# Predictions of a model fitted to DFT for known or invented materials

At the ML-r2SCAN level, tetragonal Y2Si3Ir2Pd2Pt (space group P-42m) shows a lowest plasma frequency of 2.95 eV. At the ML-r2SCAN level, trigonal plutonium magnesium aluminum nitride (Pu7Mg3Al2N3) (space group P3m1) shows a lowest plasma frequency of 0.65 eV. At the ML-r2SCAN level, monoclinic intermetallic FePd4Au (space group C2/c) shows a lowest plasma frequency of 4.34 eV. At the ML-r2SCAN level, orthorhombic intermetallic BaSr3Cu3 (space group Cmcm) shows a lowest plasma frequency of 1.91 eV. At the ML-r2SCAN level, La7IrNi4 (space group Cm) shows a lowest plasma frequency of 2.17 eV. At the ML-r2SCAN level, SrNb2ZnGa2Ag (space group Imm2) shows a lowest plasma frequency of 1.93 eV. At the ML-r2SCAN level, rhombohedral strontium palladium cobalt silicide (SrPdCoSi2) (space group R-3m) shows a lowest plasma frequency of 2.82 eV. At the ML-r2SCAN level, tetragonal barium nickel arsenide (BaNi2As2) (space group P4/nmm) shows a lowest plasma frequency of 1.87 eV. According to ML-r2SCAN, tetragonal intermetallic TaWMo (space group I4mm) has a lowest plasma frequency of 6.28 eV. At the ML-r2SCAN level, Li2GeSn (space group P4mm) shows a lowest plasma frequency of 2.49 eV. At the ML-r2SCAN level, monoclinic hafnium niobium carbide (Hf2NbC) (space group P21/c) shows a lowest plasma frequency of 2.22 eV. According to ML-r2SCAN, trigonal zirconium nickel telluride (Zr2NiTe6) (space group P-3m1) has a lowest plasma frequency of 1.24 eV. At the ML-r2SCAN level, Mg2HfRh9 (space group R-3m) shows a lowest plasma frequency of 3.64 eV. At the ML-r²SCAN+rVV10 level, Sm3CSb5 (space group P63/mcm) shows a lowest plasma frequency of 2.23 eV. At the ML-r2SCAN level, orthorhombic intermetallic CaPdAu3 (space group Cmcm) shows a lowest plasma frequency of 3.60 eV. At the ML-r2SCAN level, SrNi6Zn6 (space group Immm) shows a lowest plasma frequency of 2.98 eV.